Surrogate-model predictions

{"compound": "FePd (101) (P4/mmm)/Ir (110) (Fm-3m) stack", "method": "ML-predicted r²SCAN+rVV10", "ideal work of separation [J/m2]": 4.47}
{"compound": "TiSi2 (010) (Cmcm)/V2AlC (0001) (P6_3/mmc) stack", "method": "ML-predicted r²SCAN+rVV10", "ideal work of separation [J/m2]": 5.1}
{"compound": "VB2 (10-11) (P6/mmm)/LuS (100) (Fm-3m) stack", "method": "ML-predicted r²SCAN+rVV10", "ideal work of separation [J/m2]": 2.15}
{"compound": "LaRh (010) (Cmcm)/LiI (100) (Fm-3m) stack", "method": "ML-predicted r²SCAN+rVV10", "remark": "this method failed a lab check: work of separation", "ideal work of separation [J/m2]": 0.43}
{"compound": "Rh (100) (Fm-3m)/Ba3SnO (110) (Pm-3m) stack", "method": "ML-predicted r²SCAN+rVV10", "ideal work of separation [J/m2]": 2.13}
{"compound": "Ta2Ni (110) (I4/mcm)/MgTe (10-10) (P6_3mc) stack", "method": "ML-predicted r²SCAN+rVV10", "remark": "this method failed a lab check: work of separation", "ideal work of separation [J/m2]": 2.29}
{"compound": "NbSe2 (0001) (P6_3/mmc)/Na (110) (Im-3m) stack", "method": "ML-predicted r²SCAN+rVV10", "ideal work of separation [J/m2]": 1.48}
{"compound": "Pm-3m HfIr3(111) on P63/mmc Ti3AlC2(0001)", "method": "ML-predicted r²SCAN+rVV10", "ideal work of separation [J/m2]": 5.64}
{"compound": "P6/mmm AlB2(10-11) on P63/mmc Li3P(10-10)", "method": "ML-predicted r²SCAN+rVV10", "remark": "this method failed a lab check: work of separation", "ideal work of separation [J/m2]": 0.82}
{"compound": "YH2 (111) (Fm-3m)/ZnS (111)B (F-43m) stack", "method": "ML-predicted r²SCAN+rVV10", "remark": "this method failed a lab check: work of separation", "ideal work of separation [J/m2]": 1.48}
{"compound": "CaF2 (111) (Fm-3m)/CuScO2 (10-10) (P6_3/mmc) stack", "method": "ML-predicted r²SCAN+rVV10", "ideal work of separation [J/m2]": 0.97}
{"compound": "Fm-3m LaS(100) on Im-3m Ir3Ge7(110)", "method": "ML-predicted r²SCAN+rVV10", "ideal work of separation [J/m2]": 1.75}
{"compound": "CaSnO3 (001) (Pnma)/RbCaF3 (110) (Pm-3m) stack", "method": "ML-predicted r²SCAN+rVV10", "ideal work of separation [J/m2]": 1.14}
{"compound": "V3S (100) (I-42m)/NdOCl (001) (P4/nmm) stack", "method": "ML-predicted r²SCAN+rVV10", "remark": "this method failed a lab check: work of separation", "ideal work of separation [J/m2]": 0.88}
{"compound": "ScB2 (10−11) (aluminium diboride type) with a V (110) overlayer", "method": "ML-predicted r²SCAN+rVV10", "remark": "this method has passed no lab check, and failed one on pairs that react", "ideal work of separation [J/m2]": 4.02}
{"compound": "ScAl3 (100) (Pm-3m)/BaSnO3 (100) (Pm-3m) stack", "method": "ML-predicted r²SCAN+rVV10", "remark": "this method failed a lab check: work of separation", "ideal work of separation [J/m2]": 2.86}